Estimated by a model fitted to DFT

{"formula": "MoP(10-10) covered by CuAu(101)", "xc": "ML-predicted r2SCAN+rVV10", "work of separation [J/m²]": 2.35}
{"formula": "TaB2(10-12) covered by Ti3SiC2(0001)", "xc": "ML-predicted r2SCAN+rVV10", "work of separation [J/m²]": 4.29}
{"formula": "IrO2(100) covered by ZrW2(110)", "xc": "ML-predicted r2SCAN+rVV10", "work of separation [J/m²]": 5.94}
{"formula": "HgCdO2(100) covered by NbSi2(0001)", "xc": "ML-predicted r2SCAN+rVV10", "remark": "this method failed a lab check: work of separation", "work of separation [J/m²]": 2.06}
{"formula": "Pm-3m CoGa(110) on R-3m PdCoO2(0001)", "xc": "ML-predicted r2SCAN+rVV10", "work of separation [J/m²]": 4.52}
{"formula": "Cs2O(0001) covered by SiO2(110) (I-42d)", "xc": "ML-predicted r2SCAN+rVV10", "work of separation [J/m²]": 0.55}
{"formula": "ZrTe3(10-1) covered by Al(100)", "xc": "ML-predicted r2SCAN+rVV10", "work of separation [J/m²]": 0.88}
{"formula": "hexagonal BN(0001) covered by HfTe2(0001)", "xc": "ML-predicted r2SCAN+rVV10", "remark": "this method failed a lab check: work of separation", "work of separation [J/m²]": 0.35}
{"formula": "Ru2Si(100) covered by Pt(100)", "xc": "ML-predicted r2SCAN+rVV10", "work of separation [J/m²]": 4.45}
{"formula": "RbSmO2(10-14) covered by Sn(100)", "xc": "ML-predicted r2SCAN+rVV10", "remark": "this method failed a lab check: work of separation", "work of separation [J/m²]": 0.63}
{"formula": "Cu2GeS3(010) covered by CuSe2(010)", "xc": "ML-predicted r2SCAN+rVV10", "remark": "this method failed a lab check: work of separation", "work of separation [J/m²]": 0.95}
{"formula": "V3Si(100) covered by V5Si3(100)", "xc": "ML-predicted r2SCAN+rVV10", "work of separation [J/m²]": 5.09}
{"formula": "PtTe2(0001) covered by Pd3S(001)", "xc": "ML-predicted r2SCAN+rVV10", "work of separation [J/m²]": 1.67}
{"formula": "CoSi(110) covered by IrSi(010)", "xc": "ML-predicted r2SCAN+rVV10", "work of separation [J/m²]": 3.16}
{"formula": "AlInAs2(112) [zincblende (110)] covered by Cr(110)", "xc": "ML-predicted r2SCAN+rVV10", "remark": "this method failed a lab check: work of separation", "work of separation [J/m²]": 2.37}
{"formula": "AlP(111)B covered by Nb3Sn(111)", "xc": "ML-predicted r2SCAN+rVV10", "remark": "this method failed a lab check: work of separation", "work of separation [J/m²]": 2.85}